{"compound": "NbCrN on GaN(0001)", "method": "ML-r2SCAN meta-GGA", "interface energy [J/m²]": 0.00}
{"compound": "monoclinic Sc8Cs3S12", "space_group": "C2/m, #12", "system": "(1 0 1)-oriented surface", "method": "ML-r2SCAN+rVV10", "work function [eV]": 2.66}
{"compound": "NbSe2/1L-MoSSe (Se side down) junction", "method": "ML-r2SCAN+rVV10", "unrelaxed work of separation [J/m²]": 0.32}
{"compound": "Ge2Bi2Se5", "space_group": "P21/c", "method": "ML-r2SCAN+rVV10", "bulk modulus [GPa]": 27.1}
{"compound": "amorphous tungsten germanium tellurium oxide (Ge/(W+Ge+Te) = 0.28, Te/(W+Ge+Te) = 0.22)", "method": "ML-r2SCAN with HSE06's shift", "remark": "a learned potential made the glass; this method failed a lab check", "predicted Tauc gap [eV]": 3.96}
{"compound": "tetragonal Zr8Hf7CuO32", "space_group": "I-42m, #121", "method": "ML-HSE06 hybrid DFT", "predicted band gap [eV]": 2.15}
{"compound": "tetragonal AlRh2La2", "space_group": "P4/mbm, #127", "system": "(2 0 1)-oriented surface", "method": "ML-DFT-LDA", "surface energy [J/m2]": 1.10}
{"compound": "rhombohedral BiLiTeSe", "space_group": "R3m, #160", "method": "ML-HSE06 hybrid DFT", "predicted band gap [eV]": 1.61}